Surrogate-model predictions

| crystal | theory | remark | result |
|---|---|---|---|
| P4<sub>2</sub>/mnm GeO<sub>2</sub>(100) grown on Pnnm OsAs<sub>2</sub>(101) | estimated r2SCAN+rVV10 | - | separation work 1.09 J m-2 |
| Na(110) on C(001) (diamond structure) | estimated r2SCAN+rVV10 | this method failed its lab check | ideal work of separation (W<sub>sep</sub>) 1.21 J m-2 |
| P-3m1 Ta<sub>2</sub>C(01-11) grown on Pm-3m AuZn(100) | estimated r2SCAN+rVV10 | - | separation work 3.1 J m-2 |
| Fd-3m LaNi<sub>2</sub>(111) grown on P6/mmm TiB<sub>2</sub>(10-11) | estimated r2SCAN+rVV10 | - | separation work 2.74 J m-2 |
| P4mm BaTiO<sub>3</sub>(100) grown on Pm-3m KMgH<sub>3</sub>(110) | estimated r2SCAN+rVV10 | - | separation work 1.26 J m-2 |
| P-6m2 WN(0001) on Cmcm VB(010) | estimated r2SCAN+rVV10 | - | separation work 6.85 J m-2 |
| Pm-3m AuZn(110) on P42/nmc ZrO2(101) | estimated r2SCAN+rVV10 | this method failed a lab check: work of separation | separation work 0.99 J m-2 |
| R-3m B<sub>6</sub>P(10-11) grown on Pbcm TlF(100) | estimated r2SCAN+rVV10 | - | separation work 0.58 J m-2 |
| P-3m1 Ba<sub>5</sub>Nb<sub>4</sub>O<sub>15</sub>(0001) grown on Pbam Ca<sub>2</sub>SnO<sub>4</sub>(010) | estimated r2SCAN+rVV10 | - | separation work 1.01 J m-2 |
| P6<sub>3</sub>/mmc Pt<sub>2</sub>Si<sub>3</sub>(0001) grown on Fm-3m Co<sub>2</sub>MnSi(110) | estimated r2SCAN+rVV10 | - | separation work 3.04 J m-2 |
| Pm-3m SmRh(110) grown on Fm-3m SrF<sub>2</sub>(110) | estimated r2SCAN+rVV10 | this method failed a lab check: work of separation | separation work 0.91 J m-2 |
| I4/mmm Mn<sub>2</sub>Au(001) grown on I4<sub>1</sub>/a HfGeO<sub>4</sub>(103) | estimated r2SCAN+rVV10 | this method failed a lab check: work of separation | separation work 2.49 J m-2 |